Machine-learning estimates, not calculations

With ML-estimated r2SCAN+rVV10, we obtain for orthorhombic PdSi(111)/delafossite PtCoO2(01-12) a work per unit area to separate the interface into two free surfaces of 2.69 J/m². Calculations on cubic TiIr3(100)/hexagonal ZrB2(11-20) with ML-estimated r2SCAN+rVV10 yield a work per unit area to separate the interface into two free surfaces of 5.35 J/m². Calculations on Pt3Sn(111) on ZrC(001) (rock salt structure) with ML-estimated r2SCAN+rVV10 (remark: this method has passed no lab check, and failed one on pairs that react) yield a reversible work per unit area to separate the interface into two free surfaces of 2.59 J/m². Calculations on fluorite-type PtIn2(111)/cubic Li3Sb(111) with ML-estimated r2SCAN+rVV10 (remark: this method failed a lab check: work of separation) yield a work per unit area to separate the interface into two free surfaces of 1.34 J/m². Calculations on bcc Ta(110)/orthorhombic perovskite NaMgF3(001) with ML-estimated r2SCAN+rVV10 (remark: this method failed a lab check: work of separation) yield a work per unit area to separate the interface into two free surfaces of 0.83 J/m². With ML-estimated r2SCAN+rVV10, we obtain for In(101) on V-terminated SrVO3(001) (cubic perovskite structure) (remark: this method has passed no lab check, and failed one on pairs that react) a reversible work per unit area to separate the interface into two free surfaces of 0.8 J/m². With ML-estimated r2SCAN+rVV10, we obtain for Pm-3m Ba3SnO(100) on Pnma SrNbO3(101) a work per unit area to separate the interface into two free surfaces of 2.25 J/m². With ML-estimated r2SCAN+rVV10, we obtain for rhombohedral Zr3O(0001)/fcc Al(100) a work per unit area to separate the interface into two free surfaces of 3.75 J/m².